Estimated by a model fitted to DFT

| Formula | Symmetry | Case | Method | Remark | (2−/4−) defect level above the top of the valence band [eV] |
|---|---|---|---|---|---|
| HfZrO4 | Pc | Ga on Hf's site next to Sc on Hf's site, an ordered alloy | ML-estimated HSE06 | shallow levels aren't counted | 5.41 |